Surrogate-model predictions

rhombohedral perovskite LaAlO3, fluorine atom occupying an oxygen site next to a phosphorus atom occupying a lanthanum site; surrogate HSE06; binding energy when E_F lies at mid-gap: 0.21 eV